According to ML-HSE06, a vanadium substitutional on germanium in Ge5Si11 [#8] (remark: further charges may be stable) has a transition level above valence band (0/-1) of 0.53 eV.

At the ML-r²SCAN with HSE06 band edges level, a carbon substitutional on oxygen in barium silver oxide (BaAg2O2) [#141] (remark: further charges may be stable) shows a transition level above valence band (0/-1) of 2.25 eV.

According to ML-r²SCAN with HSE06 band edges, a native nitrogen interstitial in GaPON2 [#4] (remark: further charges may be stable) has a transition level above valence band (0/-1) of 2.96 eV.

According to ML-r²SCAN+rVV10 with HSE06 band edges, Cr on Er's site in CsRb4ErHgTe7 [C2/c] (remark: further charges may be stable; 4f levels left out) has a transition level above valence band (0/-1) of 1.10 eV.

At the ML-HSE06 level, a missing hydrogen atom in Si9H7NO4Zn [#4] (remark: further charges may be stable) shows a transition level above valence band (0/-1) of 2.40 eV.

At the ML-HSE06 level, Sn on Sc's site in Sc2(CN2)3 [R-3c] (remark: further charges may be stable) shows a transition level above valence band (0/-1) of 2.78 eV.

According to ML-HSE06, a missing silver atom in keutschite (AgCu2AsS4) (remark: further charges may be stable) has a transition level above valence band (0/-1) of 0.03 eV.

At the ML-HSE06 level, Cr on Sb's site in La3SbO3 [C2/m] (remark: further charges may be stable) shows a transition level above valence band (0/-1) of 0.35 eV.

At the ML-DD-RSH-CAM level, a carbon substitutional on tellurium in silver indium aluminum telluride (Ag2InAlTe4) [#82] (remark: further charges may be stable) shows a transition level above valence band (0/-1) of 0.23 eV.

According to ML-DD-RSH-CAM, an iridium substitutional on tungsten in WMoSe2S2 [#187] (remark: further charges may be stable) has a transition level above valence band (0/-1) of 0.87 eV.

At the ML-DD-RSH-CAM level, O on Sb's site in Ba5Sb4 [Cmce] (remark: further charges may be stable) shows a transition level above valence band (0/-1) of 0.41 eV.

According to ML-r²SCAN with HSE06 band edges, a nitrogen substitutional on oxygen in barium lanthanum oxide (BaLa2O4) [#62] (remark: further charges may be stable) has a transition level above valence band (0/-1) of 2.11 eV.